Throughout this document, values are a machine-learned model's estimates of what the named functional would produce, not calculations or measurements. Some random noise has been added.

The predicted relaxed work of separation (cost per unit area of detaching the film, with the impurity on the more favourable face) for an interface holding 12.5 atoms/nm² of S between Ba(110) and Zr-ended ZrB2(0001) (aluminium diboride structure) (remark: this method has passed no lab check, and failed one on pairs that react), using ML-predicted r2SCAN+rVV10, is 2.86 J/m2.
The short answer is that the ML-predicted HSE06 pair stabilization energy (energy saved by combining two neutral defects into a neutral complex) for the 1NN complex of Nb on a host lattice site with an extra Cu atom between lattice sites in Si (Fd-3m) is 1.0 eV.
For a dopant-vacancy complex of composition PV in Ge (Fd-3m) after capturing a single S interstitial (remark: all defects neutral), the stepwise interstitial binding energy expected from ML-predicted HSE06 is 3.13 eV.
Turning to C on the O sublattice and the Ni_i defect in adjacent positions in the Al2O3 (R-3c) lattice (remark: all defects neutral), the ML-predicted HSE06 defect-defect binding energy amounts to 6.0 eV.
According to ML-predicted HSE06, the pair dissociation energy (energy needed to split the neutral pair into isolated neutral defects) for ZnTe containing the As-on-Te substitution and an extra Ni atom between lattice sites as nearest neighbours equals 1.63 eV.
According to ML-predicted r2SCAN, the solute segregation energy (energy with the dopant at its preferred interface site less that with it in the semiconductor) for an interface between NbSi2 (CrSi2 type) and Ge(110) containing the Hf interstitial (remark: an idealized interface) equals -3.4 eV.
